Estimated by a model fitted to DFT

P-421c Pd4S(100) on P63/mmc Re(0001); ML-estimated r2SCAN+rVV10; work of separation W_sep: 4.1 J m-2
film of MgGeAs2(001) (I-42d) on GeS(100) (Pnma); ML-estimated r2SCAN+rVV10; work of separation W_sep: 0.5 J m-2
film of TmIn3(110) (Pm-3m) on MgAl2O4(110) (Fd-3m); ML-estimated r2SCAN+rVV10 (remark: this method failed a lab check: work of separation); work of separation W_sep: 1.4 J m-2
Fd-3m MgCu2(100) on Fm-3m Ir(100); ML-estimated r2SCAN+rVV10; work of separation W_sep: 4.5 J m-2
Fd-3m YRh2(111) on P4/mmm MnIr(110); ML-estimated r2SCAN+rVV10; work of separation W_sep: 3.6 J m-2
film of Os(10-11) (P6_3/mmc) on AlPO4(0001) (P3_121); ML-estimated r2SCAN+rVV10 (remark: this method failed a lab check: work of separation); work of separation W_sep: 1.7 J m-2
Ta(110) on NiSi(111) (MnP structure); ML-estimated r2SCAN+rVV10 (remark: this method has passed no lab check, and failed one on pairs that react); work of separation W_sep: 4.4 J m-2
film of TiRe(110) (Pm-3m) on Pd4Se(001) (P-42_1c); ML-estimated r2SCAN+rVV10; work of separation W_sep: 4.8 J m-2